According to ML-r2SCAN, La3In3B4As6O24 (P21) has a hole mass of 8.8 m_e. At the ML-r2SCAN+rVV10 level, triclinic Ga2Sc7Lu7Cs14S31 (#2) shows a hole mass of 1.96 m_e. According to ML-r2SCAN+U, monoclinic Cu5Ca2O7 (#10) has a hole mass of 1.33 m_e. At the ML-r2SCAN+rVV10 level, monoclinic KBrF4 (#15) shows a hole mass of 12.2 m_e. At the ML-r2SCAN level, monoclinic FrS2AtO8 (#12) shows a hole mass of 7.7 m_e. According to ML-HSE06 with spin-orbit coupling where it matters, averaged at 300 K, over all directions, tetragonal Al4Cu3LaSe8 (#97) has a mean hole mass in HSE06 of 0.87 mₑ. According to ML-r2SCAN, cubic TiBaF6 (#225) has a hole mass of 10.0 m_e. According to ML-r2SCAN, rhombohedral Ga2In14Sb8P7N (#146) has a hole mass of 0.40 m_e. According to ML-r2SCAN, monoclinic Mg3K2O4 (#15) has a hole mass of 4.2 m_e. At the ML-r2SCAN level, trigonal SnTi2O6 (#150) shows a hole mass of 3.7 m_e. According to ML-r2SCAN+rVV10, AgLiBr2 (Cm) has a hole mass of 1.47 m_e. According to ML-r2SCAN+rVV10, monoclinic Pa2Rb3Fr3Se8 (#4) has a hole mass of 2.65 m_e. According to ML-r2SCAN+rVV10, cubic CdCs2GeCl6 (#225) has a hole mass of 0.58 m_e. According to ML-r2SCAN, Ca3Hf2Cu3O10 (P21/c) has a hole mass of 3.12 m_e. According to ML-r2SCAN, rhombohedral BO (#160) has a hole mass of 0.89 m_e. According to ML-r2SCAN, Ga2SiO4F2 (Pnma) has a hole mass of 2.99 m_e. At the ML-r2SCAN level, orthorhombic TaCaBaN3 (#64) shows a hole mass of 1.29 m_e. At the ML-r2SCAN+rVV10 level, orthorhombic K2CsBS3 (#59) shows a hole mass of 1.84 m_e. According to ML-r2SCAN+rVV10, cubic In28VNb3Sb32 (#216) has a hole mass of 1.31 m_e. At the ML-r2SCAN level, Sr2TiNb3In3TeO15 (P2221) shows a hole mass of 4.3 m_e. According to ML-r2SCAN, RaCaSiO4 (Pbam) has a hole mass of 3.12 m_e. At the ML-r2SCAN+rVV10 level, SeBr3 (C2/m) shows a hole mass of 1.70 m_e. At the ML-r2SCAN level, SrLaMnSbO6 (P21) shows a hole mass of 3.12 m_e. According to ML-r2SCAN+rVV10, tetragonal La2BaTe4 (#122) has a hole mass of 0.74 m_e.